Machine-learning estimates

a film of hexagonal CuScO₂(101̄0) on zircon-type HfSiO₄(110) was studied in ML-r²SCAN+rVV10 (remark: this method failed a lab check), where its work of separation equals 1.16 J/m².
a film of face-centered cubic Pd(111) on tetragonal Ba₂OTe(001) was studied in ML-r²SCAN+rVV10 (remark: this method failed a lab check), where its work of separation equals 1.30 J/m².
a film of cubic LaH₂(111) on cubic Ca₃SnO(110) was studied in ML-r²SCAN+rVV10 (remark: this method failed a lab check), where its work of separation equals 0.68 J/m².
a film of cubic Si(100) on tetragonal CuGaSe₂(103), fit 2 was studied in ML-r²SCAN+rVV10 (remark: this method failed a lab check), where its work of separation equals 1.66 J/m².
a film of cubic TlBr(100) on tetragonal SrWO₄(001) was studied in ML-r²SCAN+rVV10 (remark: this method failed a lab check), where its work of separation equals 0.29 J/m².
Within ML-r²SCAN+rVV10, P-3m1 PtTe2(0001) on Fd-3m C(110) (remark: this method failed a lab check) is found to have a work of separation of 1.22 J/m².
Within ML-r²SCAN+rVV10, P21/c MoO2(100) on C2/c Nb2O5(100) (remark: this method failed a lab check) is found to have a work of separation of 2.46 J/m².
Within ML-r²SCAN+rVV10, a film of hexagonal YSi₂(101̄1) on tetragonal Sr₃Ti₂O₇(001) (remark: this method failed a lab check) is found to have a work of separation of 0.97 J/m².
Within ML-r²SCAN+rVV10, a film of tetragonal CdGeAs₂(100) on hexagonal NbAu₂(112̄0) (remark: this method failed a lab check) is found to have a work of separation of 2.15 J/m².
a film of cubic NiAl(110) on cubic InP(110) was studied in ML-r²SCAN+rVV10 (remark: this method failed a lab check), where its work of separation equals 1.51 J/m².
a film of rhombohedral CrCl₃(0001) on hexagonal Sc₂O₂S(0001) was studied in ML-r²SCAN+rVV10 (remark: this method failed a lab check), where its work of separation equals 0.27 J/m².
Within ML-r²SCAN+rVV10, a film of tetragonal BaWO₄(001) on MoSi2-type OsAl₂(110) (remark: this method failed a lab check) is found to have a work of separation of 1.09 J/m².
a film of SiO₂(100) (P4₃2₁2) on trigonal MgBr₂(0001) was studied in ML-r²SCAN+rVV10 (remark: this method failed a lab check), where its work of separation equals 0.41 J/m².
a film of hexagonal MoC(101̄0) on tetragonal MnF₂(100) was studied in ML-r²SCAN+rVV10 (remark: this method failed a lab check), where its work of separation equals 0.85 J/m².
a film of tetragonal Pd₄Se(100) on tetragonal InGaAs₂(100) [zincblende (110)] was studied in ML-r²SCAN+rVV10 (remark: this method failed a lab check), where its work of separation equals 2.46 J/m².
a film of tetragonal W₂B(001) on hexagonal Re(101̄0) was studied in ML-r²SCAN+rVV10 (remark: this method failed a lab check), where its work of separation equals 6.42 J/m².
Within ML-r²SCAN+rVV10, a film of β-ThCl₄(001) on tetragonal Cu₂ZnGeSe₄(001) (remark: this method failed a lab check) is found to have a work of separation of 0.42 J/m².
a film of cubic CdS(111)A on cubic Ge(100), fit 2 was studied in ML-r²SCAN+rVV10 (remark: this method failed a lab check), where its work of separation equals 1.22 J/m².
Within ML-r²SCAN+rVV10, a film of cubic NaBr(100) on tetragonal Mo₅Si₃(110) (remark: this method failed a lab check) is found to have a work of separation of 0.63 J/m².
a film of cubic Pd₃Sn(100) on orthorhombic Ca₃SiO(110) was studied in ML-r²SCAN+rVV10 (remark: this method failed a lab check), where its work of separation equals 2.47 J/m².
a film of defect chalcopyrite ZnAl₂Se₄(001) on corundum-type Cr₂O₃(0001) was studied in ML-r²SCAN+rVV10 (remark: this method failed a lab check), where its work of separation equals 1.38 J/m².
a film of monoclinic TiS₃(001) on tetragonal Bi₂O₂Se(103) was studied in ML-r²SCAN+rVV10 (remark: this method failed a lab check), where its work of separation equals 0.39 J/m².
Within ML-r²SCAN+rVV10, a film of cubic V₃Sb(111) on tetragonal Bi₂O₂Te(112), fit 4 (remark: this method failed a lab check) is found to have a work of separation of 3.20 J/m².
Within ML-r²SCAN+rVV10, Pnnm FeSe2(101) on F-43m ScAuSn(110) (remark: this method failed a lab check) is found to have a work of separation of 1.67 J/m².
Within ML-r²SCAN+rVV10, a film of monoclinic La₂Si₂O₇(011) on cubic YSb(100) (remark: this method failed a lab check) is found to have a work of separation of 0.72 J/m².
Within ML-r²SCAN+rVV10, I-43d Sc4C3(110) on Fd-3m ZnGa2O4(100) (remark: this method failed a lab check) is found to have a work of separation of 3.73 J/m².
Fd-3m ScNi2(111) on P63mc Ru7B3(0001) was studied in ML-r²SCAN+rVV10 (remark: this method failed a lab check), where its work of separation equals 5.19 J/m².
a film of hexagonal WC(101̄1) on rhombohedral As(0001) was studied in ML-r²SCAN+rVV10 (remark: this method failed a lab check), where its work of separation equals 2.11 J/m².
a film of cubic YZn(100) on cubic Ir₃Ge₇(100) was studied in ML-r²SCAN+rVV10 (remark: this method failed a lab check), where its work of separation equals 3.26 J/m².
a film of hexagonal La(0001) on cubic Sc₃InN(100) was studied in ML-r²SCAN+rVV10 (remark: this method failed a lab check), where its work of separation equals 1.99 J/m².
a film of tetragonal BaCu₂O₂(100) on β-MoTe₂(001) was studied in ML-r²SCAN+rVV10 (remark: this method failed a lab check), where its work of separation equals 0.60 J/m².
Within ML-r²SCAN+rVV10, a film of cubic NaF(100) on hexagonal ZnS(0001)A [4H polytype] (remark: this method failed a lab check) is found to have a work of separation of 0.28 J/m².